Surrogate-model predictions

compound	space group	case	theory	remark	result
wurtzite ZnO	P6_3mc, hexagonal	substitutional copper impurity at the zinc site neighboring nitrogen at an interstitial site	ML-predicted hybrid DFT (HSE06)	-	Eb (neutral pair from neutral constituents, energy released on pairing) 0.64 eV
c-BN	-	vacancy on the boron sublattice neighboring iron at an interstitial site	ML-predicted hybrid DFT (HSE06)	shallow levels aren't counted	(0/1+) CTL above the VBM 1.8 eV
diamond cubic Si	-	cobalt at an interstitial site neighboring nickel at an interstitial site	estimated hybrid DFT (HSE06)	-	Eb (Fermi level at the conduction band minimum, energy released on pairing) 0.18 eV
monoclinic HfO2	P2_1/c, monoclinic	vacancy on the oxygen sublattice neighboring copper at an interstitial site	ML-hybrid DFT (HSE06)	-	Eb ((V_{O}-Cu_{i})[2−] from V_{O}[1−] + Cu_{i}[1−], energy released on pairing) 1.42 eV
corundum (Al2O3)	-	aluminum-on-oxygen antisite neighboring vanadium at an interstitial site	ML-predicted hybrid DFT (HSE06)	-	Eb ((Al_{O}-vanadium_{i})[4+] from Al_{O}[2+] + vanadium_{i}[2+], energy released on pairing) 0.26 eV
zinc-blende GaAs	F-43m	S on As's site next to interstitial Ni	ML-predicted hybrid DFT (HSE06)	-	Eb (neutral pair from neutral constituents, energy released on pairing) 0.09 eV
SiC	P63mc	N migration by the interstitial mechanism, 4H, charge +3	ML-estimated hybrid DFT (HSE06)	-	migration barrier 1.58 eV
bixbyite Y2O3	-	diffusion of oxygen-site gallium via oxygen vacancies, q=-1	ML-estimated DFT (r2SCAN)	-	migration barrier 2.71 eV
monoclinic ZnGaInO4	P2/m, monoclinic	substitutional calcium impurity at the indium site neighboring a substitutional potassium impurity at the gallium site, an ordered alloy	estimated hybrid DFT (HSE06)	-	Eb (neutral pair from neutral constituents, energy released on pairing) 0.72 eV
cubic C	Fd-3m, cubic	carbon self-interstitial neighboring vanadium at an interstitial site	surrogate hybrid DFT (HSE06)	-	Eb ((C_{i}-vanadium_{i})[1−] from C_{i}[1−] + vanadium_{i}[0], energy released on pairing) 5.56 eV
monoclinic ZrO2	-	manganese hopping between interstitial positions, q=0	ML-estimated DFT (r2SCAN)	-	migration barrier 2.35 eV
ZnTe	F-43m	Ag on Zn's site next to Mg on Zn's site	ML-predicted hybrid DFT (HSE06)	-	Eb ((Ag_{Zn}-Mg_{Zn})[1−] from Ag_{Zn}[1−] + Mg_{Zn}[0], energy released on pairing) 0.05 eV
α-quartz SiO2	-	substitutional boron impurity at the silicon site neighboring a substitutional calcium impurity at the silicon site	ML-predicted hybrid DFT (HSE06)	-	Eb ((B_{Si}-Ca_{Si})[1−] from B_{Si}[1−] + Ca_{Si}[0], energy released on pairing) 1.76 eV
wurtzite GaN	P63mc	Y on Ga's site next to interstitial N	surrogate hybrid DFT (HSE06)	-	Eb (Fermi level at the valence band maximum, energy released on pairing) 0.23 eV
GaSb-I	-	substitutional oxygen impurity at the antimony site neighboring a substitutional tellurium impurity at the antimony site	ML-hybrid DFT (HSE06)	-	Eb ((O_{Sb}-Te_{Sb})[2+] from O_{Sb}[1+] + Te_{Sb}[1+], energy released on pairing) 0 eV
tetragonal TiSrO3	I4/mcm, tetragonal	substitutional indium impurity at the titanium site neighboring a substitutional tantalum impurity at the strontium site	ML-estimated hybrid DFT (HSE06)	shallow levels aren't counted	(1+/2+) CTL above the VBM 2.84 eV
ZrSiO4	I41/amd	As on O's site next to In on Si's site	ML-hybrid DFT (HSE06)	-	Eb (neutral pair from neutral constituents, energy released on pairing) 2.82 eV
beta-Ga2O3	C2/m, monoclinic	substitutional lithium impurity at the gallium site neighboring an oxygen self-interstitial	estimated hybrid DFT (HSE06)	-	Eb ((Li_{Ga}-O_{i})[2−] from Li_{Ga}[2−] + O_{i}[0], energy released on pairing) 0.6 eV
MgO	Fm-3m	Sn migration by the vacancy mechanism, rock-salt, on Mg's site, paired with a vacancy of Mg, charge -2	surrogate DFT (r2SCAN)	-	migration barrier 2.46 eV
cubic InP	F-43m, cubic	substitutional arsenic impurity at the indium site neighboring a vacancy on the phosphorus sublattice	surrogate hybrid DFT (HSE06)	-	Eb ((As_{In}-V_{P})[0] from As_{In}[0] + V_{P}[0], energy released on pairing) 1.36 eV
bixbyite In2O3	-	substitutional lithium impurity at the indium site neighboring a substitutional nitrogen impurity at the oxygen site	ML-hybrid DFT (HSE06)	shallow levels aren't counted	(3+/4+) CTL below the CBM 1.86 eV
cuprite Cu2O	-	tungsten hopping between interstitial positions, q=+3	ML-DFT (r2SCAN)	-	migration barrier 1.03 eV
cubic BAs	-	substitutional calcium impurity at the boron site neighboring a vacancy on the arsenic sublattice	estimated hybrid DFT (HSE06)	shallow levels aren't counted	(1−/0) CTL above the VBM 1.18 eV
HfZrO4	Pc	P on Hf's site next to a vacancy of Hf, an ordered alloy	ML-estimated hybrid DFT (HSE06)	-	Eb (Fermi level in the middle of the gap, energy released on pairing) 1.69 eV